(010) MnGe2 surface in C2/m, #12
functional: ML-DFT (r2SCAN)
work function φ: 4.49 eV

ZnSi/HfO2 interface
functional: ML-DFT (r2SCAN)
remark: a learned potential made the glass
unrelaxed work of separation: 1.47 J/m^2

amorphous Si72Sr28 oxynitride with 17% N
functional: an ML model of a learned potential
ρ: 3.09 g/cm3

Y2Mg3 in P4/mmm, #123
functional: ML-DFT (r2SCAN)
bulk modulus: 42.5 GPa

amorphous Si84Sr16 oxide
functional: ML-DFT (r2SCAN)
remark: a learned potential made the glass
formation energy per atom (ΔE_f): -2.98 eV atom⁻¹

La2BeO4 in I-42d, #122
functional: ML-hybrid DFT (HSE06)
high-frequency relative permittivity: 4.06

(11-1) Ag2PoS2 surface in C2/m, #12
functional: ML-r²SCAN+rVV10
work function φ: 4.85 eV

amorphous Sr0.51Si0.36Al0.13O0.76N0.44
functional: ML-hybrid DFT (HSE06)
remark: a learned potential made the glass
estimated electronic gap counting tail states: 3.34 eV

AlInP2(112) [zincblende (110)]/BaTe(100) heterointerface
functional: ML-r²SCAN+rVV10 with HSE06 band edges
E_v(AlInP2) - E_v(BaTe): -0.09 eV

BaSm2PtO5 in P4/mbm, Pm on Sm's site
functional: ML-DD-RSH-CAM
remark: further charges may be stable; 4f levels left out
(0/-1) level relative to the valence band maximum: 3.96 eV

Na2RbInBiAs in Ima2, #46, temperature: 300
functional: ML-r²SCAN+rVV10
κ_L (avg., isotopically pure, 300 K, r2SCAN-BTE): 0.76 W/m-K

amorphous Se65S35
functional: ML-r²SCAN+rVV10
remark: a learned potential made the glass
formation energy per atom (E_form): 0.10 eV atom⁻¹

UTaC2 in Pnna, #52, C vacancy migration, path: the easiest
functional: ML-r²SCAN on a learned potential's paths
E_mig: 3.20 eV

Cr(110) bonded to Ta2B(101) (CuAl2 type)
functional: ML-r²SCAN+rVV10
remark: this method failed a lab check
interfacial work of separation: 4.35 J/m^2

CrUN2 in P4/mmm, #123
functional: ML-DFT (r2SCAN)
estimated VBM–CBM gap: 0.00 eV

MnAl3 in P-3m1
functional: ML-DFT (r2SCAN)
estimated VBM–CBM gap: 0.00 eV

(010) KNa2(OH)3 surface in Cmcm, #63
functional: ML-DFT (r2SCAN)
ionization potential: 4.07 eV

Ni2CrO5 in I41/amd, #141, interstitial Cu atom (Cu_i)
functional: ML-hybrid DFT (HSE06)
remark: further charges may be stable
(0/-1) level relative to the valence band maximum: 2.17 eV

crystalline MoZn/HfO2 interface
functional: ML-DFT (r2SCAN)
remark: a learned potential made the glass
unrelaxed work of separation: 1.86 J/m^2

LaRuH6 in P2/c, #13
functional: ML-DFT (r2SCAN)
bulk modulus: 68 GPa

film of PdCoO2(0001) on triclinic HfZrO4(110) [baddeleyite (110)], coincidence cell 3
functional: ML-r²SCAN+rVV10 with HSE06 band edges
remark: this method failed a lab check
E_c − E_F at the interface: 1.98 eV

amorphous ZnO-Al2O3-HfO2 (molar ratio 58.7:19.8:21.6)
functional: ML-r²SCAN+rVV10
remark: a learned potential made the glass
E-modulus: 116 GPa

amorphous Sc55Sb45 oxynitride with 25% N
functional: ML-DFT (r2SCAN)
remark: a learned potential made the glass
estimated electronic gap counting tail states: 2.43 eV

Ni3Sc/Al2O3 interface
functional: ML-DFT (r2SCAN)
remark: a learned potential made the glass
unrelaxed work of separation: 2.64 J/m^2

AgIr3 in Pm-3m, #221
functional: ML-DFT (r2SCAN)
intraband plasma frequency: 7.00 eV

Rh in Cu at 700 K
functional: ML-DFT (r2SCAN)
grain boundary segregation free energy: -0.13 eV

film of Cu3Al(001) on MoSe2(0001)
functional: ML-r²SCAN+rVV10 with HSE06 band edges
remark: this method failed a lab check
E_c − E_F at the interface: 0.53 eV

Ta(110) bonded to Ga2O3(01−12) (corundum structure)
functional: ML-r²SCAN+rVV10
remark: this method failed a lab check
interfacial work of separation: 2.98 J/m^2

(101) tin niobate surface in Pmm2, #25
functional: ML-r²SCAN+U
γ_surf: 0.66 J/m^2

crystalline Ru3Ti/ZrO2 interface
functional: ML-DFT (r2SCAN)
remark: a learned potential made the glass; this method failed a lab check
eWF: 4.17 eV

amorphous S58Ge22Se12Si8
functional: ML-DFT (r2SCAN)
remark: a learned potential made the glass
static relative permittivity: 5.65

amorphous Al2O3-BaO (38.7 mol% BaO, balance Al2O3)
functional: ML-r²SCAN+rVV10
remark: a learned potential made the glass
formation energy per atom (E_form): -3.25 eV atom⁻¹